Estimated by a model fitted to DFT

NbB (111) [Cmcm]/PdS (110) [P4$_2$/m] interface by estimated r2SCAN+rVV10 (remark: this method failed a lab check: work of separation) → ideal work of separation 2.44 J m⁻²